Machine-learning estimates, not calculations

α-Al2O3, one Nb atom in place of a host Al atom immediately neighbouring Hf occupying one Al site
functional: ML-predicted HSE06
remark: shallow levels aren't counted
ε(+1/0) above the valence band maximum: 6.07 eV